Learned estimates of DFT results for materials that may not exist:

| Compound | Symmetry | Theory | Energy spacing of the two uppermost valence bands [eV] |
|---|---|---|---|
| Cs4Ca4Sn6Se13 | Cc | ML-r2SCAN+rVV10 | 0.08 |
| Pb$_4$GeO$_5$ | I4, No. 79 | ML-r2SCAN+rVV10 | 0.64 |
| RbMoAsO$_6$ | Imma, No. 74 | ML-DFT-r2SCAN | 0.01 |
| Hf$_2$TiSi$_2$PbO$_{12}$ | P2$_1$/c, No. 14 | ML-DFT-r2SCAN | 0.00 |
| Cs$_2$ClF | P4/nmm, No. 129 | ML-r2SCAN+rVV10 | 0.00 |
| Sr$_2$SnAs$_2$ | P2$_1$/c, No. 14 | ML-r2SCAN+rVV10 | 0.05 |
| Sr$_7$H$_{12}$I$_2$ | P-6, No. 174 | ML-DFT-r2SCAN | 0.00 |
| ThIn$_4$B$_3$NO$_{14}$ | Cm, No. 8 | ML-DFT-r2SCAN | 0.14 |
| Cs$_2$TiSbI$_5$Cl$_{12}$ | C222, No. 21 | ML-r2SCAN+rVV10 | 0.07 |
| Ba$_3$WN$_4$ | Ccc2, No. 37 | ML-DFT-r2SCAN | 0.01 |
| GaCsZnF$_6$ | P-31c, No. 163 | ML-DFT-r2SCAN | 0.00 |
| Na4WO5 | P-1 | ML-DFT-r2SCAN | 0.00 |
| C$_9$H$_{12}$ClN$_3$O$_3$Zn | P2$_1$, No. 4 | ML-r2SCAN+rVV10 | 0.00 |
| Ca2MgSi2O7 | P-421m | ML-DFT-r2SCAN | 0.01 |
| Mg$_2$SnGeSe$_6$ | P2$_1$/c, No. 14 | ML-r2SCAN+rVV10 | 0.00 |
| C$_9$H$_8$ZnBr$_2$O$_6$ | Cc, No. 9 | ML-r2SCAN+rVV10 | 0.00 |
| SrHoAgO$_3$ | P2$_1$/m, No. 11 | ML-DFT-r2SCAN | 0.03 |
| Li$_4$Ca$_2$PtF$_{12}$ | Cmme, No. 67 | ML-DFT-r2SCAN | 0.00 |
| rhombohedral BiNbSr<sub>6</sub>As<sub>2</sub>O<sub>12</sub> | R3c | ML-DFT-r2SCAN | 0.05 |
| K2CuTaS4 | Fddd | ML-r2SCAN+rVV10 | 0.00 |
| YTeO$_3$(NO$_3$) | Cmce, No. 64 | ML-DFT-r2SCAN | 0.01 |
| Ta7Te16PdI40O4 | P-1 | ML-r2SCAN+rVV10 | 0.08 |
| Li$_9$PoTe$_2$As$_3$ | P-1, No. 2 | ML-DFT-r2SCAN | 0.08 |
| SrN$_2$Br$_2$ | C2/m, No. 12 | ML-r2SCAN+rVV10 | 0.01 |
| AgPaSiO$_5$ | C2/c, No. 15 | ML-DFT-r2SCAN | 0.03 |
| WMo2Se2S4 | P3m1 | ML-r2SCAN+rVV10 | 0.13 |
| RbHTaO3F | P21 | ML-DFT-r2SCAN | 0.08 |
| Li$_5$SbS$_4$ | P-1, No. 2 | ML-DFT-r2SCAN | 0.18 |
| Ba$_2$Mn$_2$HfO$_4$Se$_2$ | I4/mmm, No. 139 | ML-DFT-r2SCAN | 0.17 |
| SrCaGe$_2$N$_4$ | P4mm, No. 99 | ML-DFT-r2SCAN | 0.04 |
| CaBi$_2$F$_{12}$ | P-1, No. 2 | ML-DFT-r2SCAN | 0.00 |
| RaSrF4 | R-3m | ML-r2SCAN+rVV10 | 0.01 |